- Th<sub>3</sub>Fe<sub>6</sub>Co<sub>19</sub>Sn<sub>14</sub> (space group P6/mmm, no. 191): ML-PBEsol bulk modulus 154 GPa
- BS<sub>2</sub>As (space group R3m, no. 160), (11-20) surface plane: ML-r²SCAN ionization potential 5.36 eV
- Ni<sub>3</sub>PtSi<sub>4</sub> (space group Pmm2, no. 25), (120) surface plane: ML-r²SCAN surface energy γ 1.58 J m-2
- amorphous Ge<sub>36</sub>Te<sub>47</sub>Se<sub>17</sub> (at.%): ML-r2SCAN+rVV10 (remark: a learned potential made the glass) formation energy 0.00 eV per atom
- TbErBr<sub>3</sub> (space group Pbam, no. 55): ML-r2SCAN+rVV10 electron effective mass m* 1.45 m₀
- stack of two NaB(OH)<sub>4</sub> monolayers: ML-r2SCAN+rVV10 (remark: this method failed a lab check) ideal work of separation 0.563 J m-2
- Ir<sub>2</sub>BaZn (space group Cm, no. 8): ML-r²SCAN predicted energy gap 0.00 eV
- SiO<sub>2</sub>/HfO<sub>2</sub> (amorphous, oxide dipole layer with Lu/Sc = 50/50): ML-r²SCAN (remark: a learned potential made the glass; this method failed a lab check; the HfO2 is largely crystalline) threshold voltage shift -0.188 V
- Pbcn FeAl3Si2(001) on Fm-3m TiC(100): ML-r2SCAN+rVV10 (remark: this method failed a lab check) work of separation W<sub>sep</sub> 2.81 J m-2
- Rh<sub>7</sub>Fe<sub>5</sub>Be<sub>10</sub> (space group Amm2, no. 38): ML-r²SCAN heat of formation -0.42 eV per atom
- La<sub>3</sub>Sb<sub>2</sub>Te (space group P-3m1, no. 164): ML-r2SCAN+rVV10 heat of formation -1.68 eV per atom
- Ti2Mn4Tl6V3O15 (space group C2/c): ML-r2SCAN+U effective mass of a hole (m*<sub>h</sub>) 8.5 m₀
- amorphous Ga<sub>8</sub>Ge<sub>24</sub>Te<sub>68</sub> (at.%): ML-r2SCAN+D3 (remark: a learned potential made the glass) predicted energy gap excluding band tails 0.93 eV
- Os(0001) bonded to AlN(10−10): ML-r2SCAN+rVV10 with HSE06 band edges E<sub>c</sub> − E<sub>F</sub> at the interface 3.28 eV
- amorphous Ge<sub>11</sub>Te<sub>7</sub>Se<sub>82</sub> (at.%): ML-r2SCAN+rVV10 (remark: a learned potential made the glass) mass density (ρ) 4.33 g/cm3
- RbTaTl<sub>3</sub>CrAg<sub>2</sub>S<sub>7</sub> (space group Cc, no. 9), phosphorus on the sulfur site, at the chemical potential limit most favorable to the defect: ML-r2SCAN+rVV10 with HSE06 band edges (remark: further charges may be stable) midgap formation energy 1.34 eV
- InAs–Al<sub>0.8125</sub>Ga<sub>0.1875</sub>As<sub>0.25</sub>Sb<sub>0.75</sub> heterointerface, (001) orientation, at the in-plane lattice constant of InAs: ML-HSE06 with spin–orbit coupling (remark: this method failed a lab check) conduction-band edge of Al<sub>0.8125</sub>Ga<sub>0.1875</sub>As<sub>0.25</sub>Sb<sub>0.75</sub> above that of InAs 1.27 eV
- Hf (space group P6<sub>3</sub>/mmc, no. 194), Au at infinite dilution: ML-r²SCAN solution energy relative to the elemental solute -0.46 eV
- Pb(111) bonded to Li<sub>2</sub>SiO<sub>3</sub>(100): ML-r2SCAN+rVV10 (remark: this method failed a lab check) work of separation W<sub>sep</sub> 0.30 J m-2
- H (space group Immm, no. 71): ML-r2SCAN+rVV10 average LTC at 300 K excluding isotope scattering, from r2SCAN Boltzmann transport calculations 12.6 W/m·K
- K<sub>2</sub>AsTe<sub>2</sub> (space group P2<sub>1</sub>/c, no. 14): ML-r2SCAN+rVV10 predicted energy gap 1.17 eV
- Ag2BeSiSe4 (space group I-4), Li on Be's site: ML-DD-RSH-CAM (remark: further charges may be stable) acceptor level (0/1-) above E<sub>v</sub> 0.17 eV
- Mg<sub>5</sub>CdO<sub>6</sub> (space group C2/m, no. 12), aluminum on the magnesium site, at the chemical potential limit most favorable to the defect: ML-r2SCAN with HSE06 band edges (remark: further charges may be stable) midgap formation energy 0.45 eV
- Rb2ZrO3 (space group R3m): ML-HSE06+D3 heat of formation -2.53 eV per atom
- La<sub>5</sub>AgTe<sub>8</sub> (space group P1, no. 1), gallium on the lanthanum site: ML-r2SCAN+rVV10 with HSE06 band edges (remark: further charges may be stable) acceptor level (0/1-) above E<sub>v</sub> 1.00 eV
- SrVO3 on AlGaSb2(001): ML-r²SCAN interfacial energy -1.68 J m-2
- amorphous Mo<sub>52</sub>Ni<sub>24</sub>Co<sub>15</sub>Si<sub>9</sub> (at.%): ML-r²SCAN (remark: a learned potential made the glass) mass density (ρ) 9.32 g/cm3
- LiMnCoSb (space group F-43m, no. 216), (100) surface plane: ML-r2SCAN+rVV10 surface energy γ 1.37 J m-2
- monolayer GaTe on TiTe2: ML-r2SCAN+rVV10 unrelaxed work of separation W<sub>sep</sub> 0.24 J m-2
- SrMn<sub>2</sub>F<sub>6</sub> (space group C2/m, no. 12): ML-r2SCAN+U effective mass of a hole (m*<sub>h</sub>) 11.0 m₀
- AlGaAs (Al fraction 0.9375)–In<sub>0.4375</sub>Ga<sub>0.5625</sub>As<sub>0.1875</sub>P<sub>0.8125</sub> heterointerface, (001) orientation, at the in-plane lattice constant of InP: ML-HSE06 with spin–orbit coupling (remark: this method failed a lab check) valence-band edge of Al<sub>0.9375</sub>Ga<sub>0.0625</sub>As above that of In<sub>0.4375</sub>Ga<sub>0.5625</sub>As<sub>0.1875</sub>P<sub>0.8125</sub> -0.18 eV
- cubic RbBr(110)/cubic AlAs(110): ML-r2SCAN+rVV10 with HSE06 band edges valence-band edge of RbBr above that of AlAs -2.64 eV